# Surrogate-model predictions for possibly hypothetical materials (not calculations)

According to ML-r2SCAN+rVV10, an Ag (110) contact to 1L antimonene has a unrelaxed work of separation of 0.9 J/m².
According to ML-r2SCAN+rVV10, amorphous Ga57In40Zn3 oxide (remark: a learned potential made the glass) has a density of 6.0 g/cm³.
At the ML-DFT (r2SCAN) level, the (101) face of La2Fe3Si5 in #72 shows a surface energy of 1.3 J/m².
According to ML-r2SCAN+rVV10, a neutral Se vacancy in Rb2SSe4 in C2/m (Se-rich) has a formation energy of 0.4 eV.